TiS2 (Fd-3m), (100) surface plane by ML-RPBE => RPBE-calculated adsorption energy E_ads for CH3 0.72 eV
Cs3Ag3As2 (R-3m), (0001) surface plane by ML-RPBE => RPBE-calculated adsorption energy E_ads for OOH 3.27 eV